Within ML-r2SCAN+rVV10 with HSE06 band edges, the Pr2O2Se (01-11)/GaAs (110) interface (remark: 4f levels left out) is found to have a valence band discontinuity ΔEv (positive if higher in the film) of -1.0 eV. the MgGeAs2 (110)/BaSrTi2O6 (100) [perovskite (110)] interface was studied in ML-r2SCAN+rVV10 with HSE06 band edges, where its valence band discontinuity ΔEv (positive if higher in the film) equals 3.2 eV. Within ML-r2SCAN+rVV10 with HSE06 band edges, the PrN (100)/tetragonal GeO2 (110) interface (remark: 4f levels left out) is found to have a valence band discontinuity ΔEv (positive if higher in the film) of 3.6 eV. the trigonal La2O3 (0001)/Tl2O (0001) interface was studied in ML-r2SCAN+rVV10 with HSE06 band edges, where its valence band discontinuity ΔEv (positive if higher in the film) equals -1.3 eV. the hexagonal CdSe (10-10)/SrS2 (112) interface was studied in ML-r2SCAN+rVV10 with HSE06 band edges, where its valence band discontinuity ΔEv (positive if higher in the film) equals -0.7 eV. the PbTe (100)/CaMg2N2 (0001) interface was studied in ML-r2SCAN+rVV10 with HSE06 band edges, where its valence band discontinuity ΔEv (positive if higher in the film) equals -0.2 eV. Within ML-r2SCAN+rVV10 with HSE06 band edges, P3221 SiO2(01-11) on Fd-3m ZnGa2O4(110) is found to have a valence band discontinuity ΔEv (positive if higher in the film) of -0.8 eV. the Bi4Te3 (10-14)/As2Te3 (100) interface was studied in ML-r2SCAN+rVV10 with HSE06 band edges, where its valence band discontinuity ΔEv (positive if higher in the film) equals 0.5 eV. the Rb2HgO2 (001)/cubic SrZrO3 (100) interface, fit 2 was studied in ML-r2SCAN+rVV10 with HSE06 band edges, where its valence band discontinuity ΔEv (positive if higher in the film) equals -1.0 eV. the MgS (100)/InGaZnO4 (11-20) interface was studied in ML-r2SCAN+rVV10 with HSE06 band edges, where its valence band discontinuity ΔEv (positive if higher in the film) equals 1.1 eV. Within ML-r2SCAN+rVV10 with HSE06 band edges, the CaF2 (111)/Lu2O3 (110) interface is found to have a valence band discontinuity ΔEv (positive if higher in the film) of -3.2 eV. Within ML-r2SCAN+rVV10 with HSE06 band edges, the cubic CdSe (110)/TiPtGe (110) interface is found to have a valence band discontinuity ΔEv (positive if higher in the film) of -1.3 eV. the Sr3GeO (100)/trigonal SiO2 (10-10) interface was studied in ML-r2SCAN+rVV10 with HSE06 band edges, where its valence band discontinuity ΔEv (positive if higher in the film) equals 5.5 eV. Within ML-r2SCAN+rVV10 with HSE06 band edges, the cubic LaAlO3 (110)/AlInAs2 (100) [zincblende (110)] interface is found to have a valence band discontinuity ΔEv (positive if higher in the film) of -3.6 eV. Within ML-r2SCAN+rVV10 with HSE06 band edges, I-42d CuGaTe2(110) on R3m MoS2(0001) is found to have a valence band discontinuity ΔEv (positive if higher in the film) of 0.6 eV. the ThO2 (110)/Rh2S3 (100) interface was studied in ML-r2SCAN+rVV10 with HSE06 band edges, where its valence band discontinuity ΔEv (positive if higher in the film) equals -1.8 eV.